Rough figures, taken from calculations and perturbed at random.

For the work of interfacial separation of Ta2AlC(0001)/c-BN(110) (remark: this method failed a lab check: work of separation), approximate r²SCAN+rVV10 yields 3.5 J/m².
As for the interface between Sn(100) and rock salt-structured CaO(001) (remark: this method failed a lab check: a work of adhesion's change between two substrates), the work of separation (WoS) with approximate r²SCAN+rVV10 comes out at about 0.2 J/m².
The approximate r²SCAN+rVV10 result for the work of interfacial separation of Nd2O2Se(01-11)/AlInN2(100) [wurtzite (11-20)] is 1.88 J/m².
If approximate r²SCAN+rVV10 is used for TiN(001) on WSi2(110) (molybdenum disilicide structure), the resulting work of separation (WoS) is 2.7 J/m².
Approximate r²SCAN+rVV10 predicts the work of interfacial separation for Pd5B2(100)/Pt2Si(112) to be 2.5 J/m².
Estimated work of interfacial separation for RuB2(110)/NdS2(100) (remark: this method failed a lab check: work of separation) (approximate r²SCAN+rVV10): about 1.1 J/m².
We report the approximate r²SCAN+rVV10 work of separation (WoS) for TiN(001) on LaInO3(001) (orthorhombic perovskite structure) (remark: this method failed its lab check) as about 2.1 J/m².
Modelling CaSO4(010)/BaS(100) with approximate r²SCAN+rVV10, one finds that the work of interfacial separation is 0.7 J/m².
